Output of a DFT surrogate for known or invented materials (not simulated directly).

Tl2AgBr2Cl in I4/mmm by ML-r2SCAN+rVV10 shifted to the HSE06 gap -> refractive index at 589 nm 2.30
Gd2SiBr in No. 166 by ML-r²SCAN -> average volume per atom 27.1 Å³/atom